Approximate values from a learned model for materials that may not exist:

When the Nb(110)/Y2Si2O7(110) (thortveitite type) interface is calculated with ML-r2SCAN+rVV10 with HSE06 band edges, the Φ_Bn is 1.79 eV.

We ran ML-r2SCAN+rVV10 with HSE06 band edges on the Re(0001)/HfO2(210) (polar orthorhombic hafnia structure) interface and found that its Φ_Bn is 2.53 eV.

When Al3Sc(111) on GeO2(110) (rutile structure) is calculated with ML-r2SCAN+rVV10 with HSE06 band edges, the Φ_Bn is 0.42 eV.

When CuPd(110) on SiO2(110) (rutile structure) is calculated with ML-r2SCAN+rVV10 with HSE06 band edges, the Φ_Bn is 3.72 eV.

When CoAl(110) on C(111) (diamond structure) is calculated with ML-r2SCAN+rVV10 with HSE06 band edges, the Φ_Bn is 4.00 eV.

We ran ML-r2SCAN+rVV10 with HSE06 band edges on the Rh(001)/Ta2O5(110) (B-type pentoxide type) interface and found that its Φ_Bn is 2.04 eV.

We ran ML-r2SCAN+rVV10 with HSE06 band edges on the Pb(111)/SrMoO4(001) (scheelite type) interface and found that its Φ_Bn is 0.86 eV.

When the Sb(0001)/LaOCl(001) (matlockite type) interface is calculated with ML-r2SCAN+rVV10 with HSE06 band edges, the Φ_Bn is 2.00 eV.

When Cu3Au(111) on Pb-ended PbTiO3(100) (tetragonal perovskite structure) is calculated with ML-r2SCAN+rVV10 with HSE06 band edges, the Φ_Bn is 1.44 eV.

We ran ML-r2SCAN+rVV10 with HSE06 band edges on the Rh(111)/AlN(10−10) (wurtzite type) interface and found that its Φ_Bn is 3.43 eV.

We ran ML-r2SCAN+rVV10 with HSE06 band edges on the Ce(001)/NaCl(110) (rock salt type) interface and found that its Φ_Bn is 1.26 eV.

When Ba(110) on KTaO3(110) (cubic perovskite structure) is calculated with ML-r2SCAN+rVV10 with HSE06 band edges, the Φ_Bn is -0.57 eV.